None of the values below was calculated or measured; each is a machine-learned estimate of what the named method would yield. Some random noise has been added.

ML-predicted HSE06 pair binding energy for As at a site normally held by O with the B interstitial as its nearest neighbour in wurtzite ZnO (remark: all defects neutral): 1.99 eV.
We report the ML-predicted HSE06 binding energy (neutral pair relative to its separate neutral parts, positive if bound) for a single Nb interstitial and Ga substituting for Ge side by side in SiGe (F-43m) as 1.40 eV.
We consider the Cu_In substitutional defect adjacent to the Cu_i defect in InGaAs2 (P-4m2), for which the ML-predicted HSE06 binding energy (separated minus paired, all defects neutral) is about 0.65 eV.
The value we adopt for the ML-predicted HSE06 pair binding energy (neutral charge states, negative if unbound) of the Ru interstitial and a single S interstitial in adjacent positions in the SrTiO3 (I4/mcm) lattice is 2.73 eV.
If ML-predicted r2SCAN is used for the interface between Sr(111) and ζ-Fe2N-type V2C(111) containing S at a coverage of 0.38 ML (remark: not checked against measurements), the resulting relaxed work of separation is about 1.6 J/m².
The relaxed film-substrate work of separation obtained with ML-predicted r2SCAN+rVV10 for the Sn(100)/rhombohedral trifluoride-type AlF3(01-12) stack with 4.2e14 atoms/cm² of H between the layers (remark: this method failed a lab check: a work of adhesion's change between two substrates) is 0.0 J/m2.
